| Compound | Space group | Case | Method | Remark | Result |
|---|---|---|---|---|---|
| NaNbO3/SrZr0.5Sn0.5O3 interface (substrate: KTaO3(001)) | - | - | an ML model of a dielectric-dependent hybrid with spin–orbit coupling | this method failed a lab check | hole barrier from the first layer into the second 0.72 eV |
| Bi2TeWO8 | Cmmm | at 300 K | ML-r²SCAN+U | - | isotopically pure lattice thermal conductivity 2.70 W/(m K) |